{"compound": "GeSbSe glass (atomic ratio Ge:Sb:Se = 17:23:60)", "method": "ML-r²SCAN+D3", "remark": "a learned potential made the glass", "energy of formation per atom [eV/atom]": -0.17}
{"compound": "monoclinic gallium molybdenum oxide (GaMoO3)", "space_group": "C2/c, No. 15", "method": "ML-HSE", "electronic dielectric constant": 4.14}
{"compound": "La–Y–O glass (22 at.% La, 18 at.% Y and 60 at.% O)", "method": "ML-r²SCAN+rVV10", "remark": "a learned potential made the glass", "Young modulus [GPa]": 87}
{"compound": "ZrW2(110) [Fd-3m] deposited on AlN(10-10) [P63mc]", "method": "ML-r²SCAN+rVV10 with HSE06 band edges", "remark": "this method failed a lab check", "Schottky barrier height for electrons [eV]": 2.47}
{"compound": "monoclinic cesium potassium bismuth bromide (Cs2KBiBr6)", "space_group": "P21/c, No. 14", "method": "ML-r²SCAN+rVV10", "m_h [mₑ]": 6.2}
{"compound": "R-3c GaF3(01-12) on I-42d SiO2(110)", "method": "ML-r²SCAN+rVV10 with HSE06 band edges", "hole barrier from GaF3 into SiO2 [eV]": -1.79}
{"compound": "hexagonal carbon", "space_group": "P63/mmc, No. 194", "system": "dilute Rh solute", "method": "ML-r²SCAN+rVV10", "heat of solution with respect to the pure elemental solute [eV]": 5.53}
{"compound": "TiTaMnRh", "space_group": "P4mm", "method": "ML-r²SCAN", "shear modulus of elasticity [GPa]": 81}
{"compound": "orthorhombic barium bismuth fluoride (BaBiF5)", "space_group": "Pbcm, No. 57", "method": "ML-r²SCAN", "conduction-band effective mass [mₑ]": 1.12}
{"compound": "rhombohedral PoSc4", "space_group": "R-3m, No. 166", "system": "neutral vacant Sc site, Sc-rich", "method": "ML-r²SCAN", "defect formation enthalpy ΔH_f [eV]": 1.13}
{"compound": "NdOCl(001) [P4/nmm]/BN(100) [F-43m] heterointerface", "method": "ML-r²SCAN+rVV10 with HSE06 band edges", "remark": "4f levels left out", "hole barrier from NdOCl into BN [eV]": -1.52}
{"compound": "monoclinic Ge2HKO4 (10-2)", "space_group": "P21/c, No. 14", "system": "from the bulk band edges", "method": "ML-HSE", "E_vac − E_VBM [eV]": 6.48}
{"compound": "1L phosphorene contacted by Al(100)", "method": "ML-r²SCAN+rVV10 with HSE06 band edges", "remark": "this method failed a lab check", "Schottky barrier height for electrons [eV]": 0.45}
{"compound": "interface between NbRu and a-SiO2", "method": "ML-r²SCAN", "remark": "a learned potential made the glass", "work per unit area to separate the interface without relaxation [J m-2]": 1.66}
{"compound": "orthorhombic thallium indium bismuth oxide (Tl3In2Bi7O23)", "space_group": "Pma2, No. 28", "method": "ML-r²SCAN", "compression modulus [GPa]": 129}
{"compound": "Mn3(BF4)2F4", "space_group": "P63", "method": "ML-HSE06+D3", "ΔH_f [eV/atom]": -2.96}
{"compound": "amorphous B2Mg2O5 on GaN", "method": "ML-r²SCAN with hybrid band edges", "remark": "a learned potential made the glass; this method failed a lab check", "conduction band offset (CBO, B2Mg2O5 minus GaN) [eV]": 3.07}
{"compound": "GaxAl1−xSb (x = 0.5)–In0.5625Al0.375Ga0.0625Sb heterointerface, pseudomorphic on GaAs0.125Sb0.875(001)", "method": "ML-HSE06 with spin–orbit coupling", "remark": "this method failed a lab check", "hole barrier from Ga0.5Al0.5Sb into In0.5625Al0.375Ga0.0625Sb [eV]": -0.23}
{"compound": "monoclinic Ge3MoP3Se12", "space_group": "P21, No. 4", "method": "ML-r²SCAN+rVV10", "predicted bandgap [eV]": 1.21}
{"compound": "monoclinic potassium yttrium uranium selenide (K2YUSe4)", "space_group": "P21/c, No. 14", "method": "ML-r²SCAN", "remark": "without LO-TO splitting", "highest Γ-point phonon frequency [cm-1]": 196}
{"compound": "orthorhombic manganese mononitride", "space_group": "Pmna, No. 53", "method": "ML-r²SCAN", "predicted bandgap [eV]": 0.00}
{"compound": "tetragonal HRb2SbZn", "space_group": "P41212, No. 92", "method": "ML-r²SCAN", "ΔH_f [eV/atom]": -0.42}
{"compound": "Lu–Ta–Si–O glass (20.4 at.% Lu, 9.5 at.% Ta, 5.3 at.% Si and 64.9 at.% O)", "method": "ML-r²SCAN+rVV10", "remark": "a learned potential made the glass", "ΔE_form [eV/atom]": -3.45}
{"compound": "Si(001) with an YPd3 overlayer, with Sc segregation", "method": "ML-r²SCAN with HSE06 band edges", "remark": "this method failed a lab check", "Schottky barrier height for electrons [eV]": 0.45}
{"compound": "LaFeN3", "space_group": "P-1", "system": "neutral La vacancy, La-rich", "method": "ML-r²SCAN", "defect formation enthalpy ΔH_f [eV]": 5.43}
{"compound": "monoclinic intermetallic ScIn5SnPd5", "space_group": "C2/c, No. 15", "method": "ML-r²SCAN", "ΔH_f [eV/atom]": -0.58}
{"compound": "rhombohedral thulium scandium oxide (TmScO3)", "space_group": "R-3, No. 148", "method": "ML-HSE", "electronic dielectric constant": 3.84}
{"compound": "LaRu2(111) [Fd-3m] on top of MgB9N(10-11) [R-3m]", "method": "ML-r²SCAN+rVV10", "remark": "this method failed a lab check", "interfacial work of separation [J m-2]": 3.41}
{"compound": "orthorhombic intermetallic YAg3Zn2 (130)", "space_group": "Cmmm, No. 65", "method": "ML-r²SCAN+rVV10", "WF [eV]": 3.92}
{"compound": "orthorhombic H36C35INO6", "space_group": "Imm2, No. 44", "method": "ML-r²SCAN+rVV10", "m_h [mₑ]": 13.6}
{"compound": "interface between largely disordered AuPd and a-HfO2, interfacial oxygen 4.5 nm⁻²", "method": "ML-r²SCAN", "remark": "a learned potential made the glass", "work per unit area to separate the interface without relaxation [J m-2]": 2.32}
{"compound": "hexagonal intermetallic Ti3PdPtIn3", "space_group": "P-6, No. 174", "method": "ML-r²SCAN", "predicted bandgap [eV]": 0.00}